Learned estimates of DFT results for known or invented materials.

We ran ML-r²SCAN+rVV10 on Na2Y2Hg3 in P4/mmm and found that its formation enthalpy is -0.36 eV atom⁻¹.